Properties predicted by machine learning for known or invented materials (not simulated directly)

We ran ML-HSE on a-Al7Ge13Sb16Se12S52 (remark: a learned potential made the glass) and found that its estimated band gap (tail states excluded) is 2.69 eV. We ran ML-HSE on a-Si0.44Ta0.39Y0.17O1.333N0.518 (remark: a learned potential made the glass) and found that its estimated band gap (tail states included) is 3.68 eV. We ran ML-r²SCAN+D3 on a-Ga18As6Te62S14 (remark: a learned potential made the glass) and found that its estimated band gap (tail states excluded) is 1.01 eV. When amorphous Y66Si19Ta15 oxide is calculated with ML-HSE (remark: a learned potential made the glass), the estimated band gap (tail states included) is 5.18 eV.